A fitted model's guesses for possibly hypothetical materials (not simulated directly)

Compound; Space group; Method; αV/3 at room temperature (r2SCAN) [10⁻⁶/K]
Ba4Ca3Y2Ga6Cu4Ni8; C2/m; ML-r2SCAN, quasi-harmonic to first order; 15